ML-r2SCAN meta-GGA gives a-FeMoPC (atomic ratio Fe:Mo:P:C = 56:30:9:5) (remark: a learned potential made the glass; the modulus is about 15% above a fully relaxed glass's) a tensile modulus of 157 GPa.

ML-r2SCAN meta-GGA predicts that amorphous Si46Sr33Al21 oxide (remark: a learned potential made the glass) has a low-frequency dielectric constant of 8.